Al7V16Ni8O (#2) by ML-r2SCAN meta-GGA → log moment slope with log volume 4.77
HfCrRuGa (#216) by ML-r2SCAN meta-GGA → log moment slope with log volume 0.69
Cu7Ag3PdPt21 (P-4b2) by ML-r2SCAN meta-GGA → log moment slope with log volume 5.40
NiCuAu4 (#12) by ML-r2SCAN meta-GGA → log moment slope with log volume 4.26
SrLaMgRuO6 (#82) by ML-r2SCAN meta-GGA → log moment slope with log volume 0.14
Ba2Mg14Al8VP7O48 (#7) by ML-r2SCAN+U → log moment slope with log volume 0.19
CaMnZn5Pd4Au3 (#1) by ML-r2SCAN meta-GGA → log moment slope with log volume 0.24
MnSnF4 (#5) by ML-r2SCAN+U+rVV10 → log moment slope with log volume 0.04